Ba4H10Cl4O2W [Cc, monoclinic] | ML-r2SCAN+rVV10 | estimated direct-gap volume deformation potential aV -0.1 eV
Tb2(CN2)3 [R-3c, rhombohedral] | ML-r²SCAN | stabilisation energy of the hole polaron 283 meV